Neural-network predictions for possibly hypothetical materials (not first-principles results)

We ran ML-r2SCAN on Ag₄MgLa₃F₁₅ (#62) and found that its high-frequency relative permittivity is 2.75.